Ru(0001) on Li3PO4(010) (lithiophosphate structure) was studied in ML-r2SCAN+rVV10 (remark: this method failed a lab check), where its work of separation equals 0.8 J m-2.
Within ML-r2SCAN+U, Sr<sub>2</sub>Ag<sub>2</sub>O<sub>5</sub> (space group Pna2<sub>1</sub>, No. 33) is found to have an estimated band gap E<sub>g</sub> of 1.6 eV.